Surrogate-model predictions

Compound & Method & Remark & Work of separation [J/m²] \\
\hline
monoclinic Ni$_{3}$Sn$_{4}$(100) on a cubic ZrC(100) substrate & surrogate r2SCAN+rVV10 & - & 2.59 \\
cubic Mo$_{3}$Ga(110) on a trigonal ZrTe$_{2}$(0001) substrate & surrogate r2SCAN+rVV10 & - & 2.04 \\
hexagonal BaAgSb(10$\bar{1}$0) on a monoclinic LaNbO$_{4}$(110) substrate & surrogate r2SCAN+rVV10 & - & 0.76 \\
bcc Li(111) on a tetragonal Mn$_{2}$Au(110) substrate & surrogate r2SCAN+rVV10 & - & 1.91 \\
tetragonal HfH$_{2}$(101) on an antifluorite K$_{2}$Te(110) substrate & surrogate r2SCAN+rVV10 & this method failed a lab check: work of separation & 0.49 \\
I4/mcm Zr2Si(101) on C2/m Ni3Sn4(20-1) & surrogate r2SCAN+rVV10 & - & 3.03 \\
tetragonal Si$_{3}$Ge(112) [diamond structure (110)] on a cubic CdTe(110) substrate & surrogate r2SCAN+rVV10 & - & 0.99 \\
Al$_{2}$O$_{3}$(01$\bar{1}$2) (corundum structure)–Ce(001) interface & surrogate r2SCAN+rVV10 & this method failed a lab check: a work of adhesion's change between two substrates & 1.77 \\
hexagonal WC(10$\bar{1}$0) on a hexagonal ScB$_{2}$(11$\bar{2}$0) substrate & surrogate r2SCAN+rVV10 & - & 4.25 \\
rock-salt TmN(100) on a cubic LiBr(100) substrate & surrogate r2SCAN+rVV10 & - & 0.43 \\
cubic ScPt(110) on a cubic Li$_{3}$Sb(111) substrate & surrogate r2SCAN+rVV10 & this method failed a lab check: work of separation & 1.05 \\
tetragonal Sr$_{2}$Nb$_{5}$O$_{9}$(001) on an orthorhombic AgCuS(100) substrate & surrogate r2SCAN+rVV10 & this method failed a lab check: work of separation & 1.16 \\
hexagonal Hf$_{2}$S(10$\bar{1}$2) on a zircon-type HfSiO$_{4}$(101) substrate & surrogate r2SCAN+rVV10 & this method failed a lab check: work of separation & 2.07 \\
I4/mmm Gd2BiO2(001) on I-4 ZnGa2Te4(100) & surrogate r2SCAN+rVV10 & this method failed a lab check: work of separation & 1.57 \\
C2/m Ni3Sn4(20-1) on Cmce Ga(100) & surrogate r2SCAN+rVV10 & - & 1.8 \\
Fm-3m Co2MnSi(111) on P63/mmc PtSn(10-11) & surrogate r2SCAN+rVV10 & - & 3.6 \\
P-62m CaAgP(10-10) on F-43m InP(111)B & surrogate r2SCAN+rVV10 & - & 1.71 \\
cubic MgAu(110) on a wurtzite-derived Mg$_{2}$PN$_{3}$(100) substrate & surrogate r2SCAN+rVV10 & this method failed a lab check: work of separation & 1.09 \\
cubic TmAu(111) on a MAX-phase Ti$_{2}$AlN(0001) substrate & surrogate r2SCAN+rVV10 & - & 3.22 \\
cubic TaIr$_{3}$(100) on a rock-salt InTe(100) substrate & surrogate r2SCAN+rVV10 & - & 2.56 \\
tetragonal TiAl(110) on an orthorhombic Sb$_{2}$Se$_{3}$(100) substrate & surrogate r2SCAN+rVV10 & this method failed a lab check: work of separation & 1.57 \\
kagome CoSn(10$\bar{1}$0) on a tetragonal AgGaSe$_{2}$(101) substrate & surrogate r2SCAN+rVV10 & this method failed a lab check: work of separation & 1.48 \\
half-Heusler ZrCoBi(110) on an orthorhombic Si$_{2}$CN$_{4}$(100) substrate & surrogate r2SCAN+rVV10 & - & 1.44 \\
cubic ZrN(100) on a fcc Rh(110) substrate & surrogate r2SCAN+rVV10 & - & 3.47 \\
hexagonal Ni$_{3}$N(0001) on a rhombohedral ScCl$_{3}$(0001) substrate & surrogate r2SCAN+rVV10 & this method failed a lab check: work of separation & 0.45 \\
cubic Fe(110) on a cubic LaPd$_{3}$(111) substrate & surrogate r2SCAN+rVV10 & - & 2.9 \\
Pnma ZrGe(001) on R-3m TlErS2(0001) & surrogate r2SCAN+rVV10 & this method failed a lab check: work of separation & 0.94 \\
tetragonal MnAl(201) on a monoclinic YTaO$_{4}$(001) substrate & surrogate r2SCAN+rVV10 & this method failed a lab check: work of separation & 1.27 \\
Pm-3m NbRh3(100) on R-3m Bi2GeTe4(0001) & surrogate r2SCAN+rVV10 & this method failed a lab check: work of separation & 2.29 \\
Mg(0001) on Ta-ended Ta2B(001) (CuAl2 structure) & surrogate r2SCAN+rVV10 & this method has passed no lab check, and failed one on pairs that react & 2.44 \\
rhombohedral MgB$_{9}$N(0001) on a trigonal SrSb$_{2}$O$_{6}$(11$\bar{2}$0) substrate & surrogate r2SCAN+rVV10 & - & 3.27 \\
A15 Cr$_{3}$Si(110) on an orthorhombic VB(010) substrate & surrogate r2SCAN+rVV10 & - & 5.63 \\